compound & space group & method & interband ε$_2$ at 1.5 eV \\
\hline
trigonal Al$_2$PtLi$_2$ & P-3m1, trigonal & ML-r²SCAN & 10.6 \\